Estimates for ideal, clean interfaces

Compound  Theory  Remark  Result
V(110) in contact with polar orthorhombic hafnia-structured HfO2(100)  ML-r2SCAN+rVV10  this method failed a lab check: a work of adhesion's change between two substrates  ideal work of separation (W_sep) 2.8 J/m²
cubic NbC(100) deposited on hexagonal PtSb(10-10)  ML-r2SCAN+rVV10  -  separation work 1 J/m²
Os(0001) on Mo5Si3(101) (W5Si3 structure)  ML-r2SCAN+rVV10  this method has passed no lab check, and failed one on pairs that react  ideal work of separation (W_sep) 5.3 J/m²
Pa-3 CoS2(100) on P-6m2 ZrTe(10-10)  ML-r2SCAN+rVV10  -  separation work 0.7 J/m²
R-3m RbTmO2(0001) on 6H SiC(0001)B  ML-r2SCAN+rVV10  -  separation work 0.8 J/m²
C54 RuAl2(101) deposited on rhombohedral RbTbSe2(11-20)  ML-r2SCAN+rVV10  -  separation work 1 J/m²
Fd-3m LaRu2(100) on Cmcm La3TaO7(100)  ML-r2SCAN+rVV10  this method failed a lab check: work of separation  separation work 2.3 J/m²
cubic Fe(110) deposited on tetragonal CaMoO4(112)  ML-r2SCAN+rVV10  this method failed a lab check: work of separation  separation work 1.2 J/m²